Estimates for ideal, clean interfaces

cubic LaAlO3(110) covered by Pd3S(001) was studied in estimated r2SCAN+rVV10 (remark: this method failed a lab check: work of separation), where its separation work equals 1.23 J m-2.

Within estimated r2SCAN+rVV10, LaRh(001) covered by Zr(10-10) is found to have a separation work of 2.78 J m-2.

Within estimated r2SCAN+rVV10, Fm-3m ThSe(100) on C2/m Ga2O3(100) (remark: this method failed a lab check: work of separation) is found to have a separation work of 0.93 J m-2.

Within estimated r2SCAN+rVV10, Sr2SnS4(100) covered by BaMoO3(100) (remark: this method failed a lab check: work of separation) is found to have a separation work of 1.07 J m-2.

Within estimated r2SCAN+rVV10, HoMg(110) covered by LiPb(01-12) is found to have a separation work of 1.41 J m-2.

Within estimated r2SCAN+rVV10, CaSb2O6(10-12) covered by Sr3SnO(100) (remark: this method failed a lab check: work of separation) is found to have a separation work of 2.56 J m-2.

AlInN2(100) [wurtzite (11-20)] covered by BaO(100) was studied in estimated r2SCAN+rVV10, where its separation work equals 2.13 J m-2.

MgAl2O4(100) covered by GaP(100) was studied in estimated r2SCAN+rVV10, where its separation work equals 2.53 J m-2.

Fm-3m HfC(100) on R-3m Bi(0001) was studied in estimated r2SCAN+rVV10, where its separation work equals 0.66 J m-2.

Ti2C(100) covered by ScPd3(100) was studied in estimated r2SCAN+rVV10, where its separation work equals 3.33 J m-2.

Ba5Ta4O15(0001) covered by ZnAl2O4(111) was studied in estimated r2SCAN+rVV10, where its separation work equals 2.29 J m-2.

Within estimated r2SCAN+rVV10, NiSi2(111) covered by NiS(10-11) is found to have a separation work of 1.6 J m-2.

Within estimated r2SCAN+rVV10, Cmcm SrSn(111) on I4/mmm In(101) is found to have a separation work of 1.07 J m-2.

Within estimated r2SCAN+rVV10, BaHBr(001) covered by SiC2N4(100) is found to have a separation work of 0.49 J m-2.

Within estimated r2SCAN+rVV10, KBiS2(10-14) covered by CuAl(11-2) (remark: this method failed a lab check: work of separation) is found to have a separation work of 1.01 J m-2.

Within estimated r2SCAN+rVV10, Pnma SrRuO3(100) on F-43m GaAs(100) (remark: this method failed a lab check: work of separation) is found to have a separation work of 1.78 J m-2.

Within estimated r2SCAN+rVV10, Ni2B(101) covered by Gd2BiO2(001) is found to have a separation work of 2.83 J m-2.

Within estimated r2SCAN+rVV10, Au(111) covered by TiAlN2(001) [rock salt (100)] is found to have a separation work of 2.14 J m-2.

Within estimated r2SCAN+rVV10, Cu(001) on W2C(101) (ζ-Fe2N structure) (remark: this method has passed no lab check, and failed one on pairs that react) is found to have an ideal work of separation (W_sep) of 3.43 J m-2.

Pd(100) covered by Cr5B3(001) was studied in estimated r2SCAN+rVV10, where its separation work equals 5.45 J m-2.

NbIr3(100) covered by Pd7Se4(010) was studied in estimated r2SCAN+rVV10, where its separation work equals 4 J m-2.

Within estimated r2SCAN+rVV10, Pm-3m Ba3SnO(110) on P6/mmm NbB2(0001) is found to have a separation work of 1.46 J m-2.

Hf3AlN(001) covered by LaSb(100) was studied in estimated r2SCAN+rVV10, where its separation work equals 1.67 J m-2.

Within estimated r2SCAN+rVV10, PrN(100) covered by Zr3GeO8(001) is found to have a separation work of 1.84 J m-2.

Within estimated r2SCAN+rVV10, Mg3P2(110) covered by PrMg2(110) (remark: this method failed a lab check: work of separation) is found to have a separation work of 1.72 J m-2.

Within estimated r2SCAN+rVV10, LaOF(101) covered by La2O2S(0001) is found to have a separation work of 1.77 J m-2.

Within estimated r2SCAN+rVV10, CdGeAs2(110) covered by Fe(100) (remark: this method failed a lab check: work of separation) is found to have a separation work of 2.63 J m-2.

VN(100) covered by LaSb(100) was studied in estimated r2SCAN+rVV10, where its separation work equals 1.13 J m-2.

Within estimated r2SCAN+rVV10, P6/mmm YB2(10-11) on P-3m1 SnS2(0001) (remark: this method failed a lab check: work of separation) is found to have a separation work of 2.23 J m-2.

Within estimated r2SCAN+rVV10, LaRh2(110) covered by LaNi2(110) is found to have a separation work of 3.71 J m-2.

TaNi3(100) covered by Pd5B2(201) was studied in estimated r2SCAN+rVV10, where its separation work equals 3.89 J m-2.

NbGa3(001) covered by NiS(11-20) was studied in estimated r2SCAN+rVV10, where its separation work equals 2.31 J m-2.